Estimated by a model fitted to DFT

CuAlS2(101)/ZnSe(110) junction
functional: surrogate r2SCAN+rVV10
work of separation: 0.7 J/m²

Hf2Si(101)/Rh(110) junction
functional: surrogate r2SCAN+rVV10
work of separation: 5.33 J/m²